| Compound | Space group | System | Theory | Surface energy [J/m²] |
|---|---|---|---|---|
| TiAl5 | P6/mmm | (20-21) surface | ML-r²SCAN+rVV10 | 1.3 |
| CrPd14Al | P4/mmm | (110) surface | ML-DFT (r2SCAN) | 1.7 |
| La₂Sc₂Si₂O | I4/mmm | (112) face | ML-DFT (r2SCAN) | 1.2 |
| ceric oxide | Fm-3m | (331) face | ML-DFT (r2SCAN) | 1.0 |
| LiMgIrSb | F-43m | (110) face | ML-r²SCAN+rVV10 | 0.9 |
| GaPbBi | I4mm | (105) face | ML-DFT (r2SCAN) | 0.3 |
| BaCa₂O₃ | Immm | (105) face | ML-r²SCAN+U | 0.7 |
| GaCu₃W₃S₇O₄ | P4mm | (201) face | ML-r²SCAN+rVV10 | 0.9 |
| Mn₂Al₂Bi₆O | R-3m | (10-11) face | ML-DFT (r2SCAN) | 0.3 |
| LaCoC₂ | Cc | (010) face | ML-r²SCAN+rVV10 | 1.7 |
| HfSnB₂Te₄Se₃ | P-1 | (1-11) face | ML-DFT (r2SCAN) | 0.1 |
| Zr3Co2CuAl3 | P-62m | (20-21) surface | ML-DFT (PBEsol) | 2.1 |